Surrogate-model predictions

crystal	space group	system	theory	remark	result
tetragonal HfSiO<sub>4</sub> (hafnium(IV) silicate)	I4<sub>1</sub>/amd, No. 141	(Sc<sub>Si</sub> + Mg<sub>Si</sub>) complex	estimated HSE06	shallow levels aren't counted	E<sub>c</sub> − ε(+2/+1) 6.97 eV
monoclinic hafnium(IV) oxide	-	(Sc<sub>Hf</sub> + Be<sub>Hf</sub>) complex	ML-estimated HSE06	shallow levels aren't counted	E<sub>c</sub> − ε(-1/-3) 3.88 eV
cubic C (carbon)	Fd-3m, No. 227	(P<sub>C</sub> + In<sub>C</sub>) complex	estimated HSE06	shallow levels aren't counted	E<sub>c</sub> − ε(+1/0) 4.29 eV
BN	F-43m	Si on B's site next to interstitial Fe	ML-predicted HSE06	shallow levels aren't counted	E<sub>c</sub> − ε(+1/0) 1.55 eV
diamond cubic elemental silicon	Fd-3m, No. 227	(N<sub>i</sub> + Mn<sub>i</sub>) complex	ML-estimated HSE06	shallow levels aren't counted	E<sub>c</sub> − ε(+1/0) 0.54 eV
2H-moly disulfide	P6<sub>3</sub>/mmc, No. 194	(H<sub>i</sub> + Ge<sub>Mo</sub>) complex	ML-predicted HSE06	shallow levels aren't counted	E<sub>c</sub> − ε(0/-1) 1.35 eV
zircon (ZrSiO<sub>4</sub>)	-	(V<sub>Si</sub> + Hf<sub>Si</sub>) complex	ML-HSE06	shallow levels aren't counted	E<sub>c</sub> − ε(+1/0) 5.72 eV
wurtzite AlN	P63mc	Ba on Al's site next to interstitial O	surrogate HSE06	shallow levels aren't counted	E<sub>c</sub> − ε(+2/+1) 5.44 eV
alpha-aluminum(III) oxide	R-3c, No. 167	(Re<sub>Al</sub> + Fe<sub>Al</sub>) complex	ML-predicted HSE06	shallow levels aren't counted	E<sub>c</sub> − ε(0/-1) 3.04 eV
monoclinic ordered Hf<sub>0.5</sub>Zr<sub>0.5</sub>O<sub>2</sub>	Pc, No. 7	(Mg<sub>Hf</sub> + In<sub>Hf</sub>) complex, ordered alloy	ML-estimated HSE06	shallow levels aren't counted	E<sub>c</sub> − ε(-1/-3) 4.05 eV